Estimated by a model fitted to DFT

HfO2 [Pca21], diffusing In interstitials [+3], polar orthorhombic | ML-predicted r2SCAN | kinetic barrier to long-range diffusion 2.14 eV